Estimates only: a machine-learned model predicted what each named method would give, and no value below is a calculation or measurement. Some random noise has been added.

Within the surrogate r²SCAN approximation, the impurity-modified work of separation for the Rh(111)/HfO2(001) (tetragonal zirconia type) junction incorporating 0.58 ML of nitrogen (remark: not checked against measurements) takes the value 0.1 J/m2.
Property: film-substrate work of separation (including relaxation, with the impurity remaining on the surface where it is more stable); system: the interface between Co(0001) and rhombohedral oxyfluoride-type YOF(0001) containing aluminum impurities at 5.4e14 cm⁻² (remark: not checked against measurements); surrogate r²SCAN value: 0.6 J/m2.
Next is an oxygen–bismuth defect pair (O_N–Bi_N) in h-boron nitride (#194), where surrogate HSE06 puts the binding energy (positive if they attract) (between neutral defects) at 0.32 eV.
The binding energy (positive if they attract) (between neutral defects) that surrogate HSE06 assigns to the Hf_i–Ni_i center in Si-I is 1.2 eV.
For Be(0001) in contact with rock salt-type KBr(110) across an interface containing hydrogen at 1/3 monolayer coverage (remark: this method failed a lab check: a work of adhesion's change between two substrates), the relaxed work of separation expected from surrogate r2SCAN+rVV10 is about 0.2 J/m2.
Here the relaxed interfacial work of separation for Cd(0001)/lithium niobate-type LiTaO3(11-20) with 3/4 ML of chlorine between film and substrate (remark: not checked against measurements) is given by surrogate r²SCAN as 0.66 J/m2.
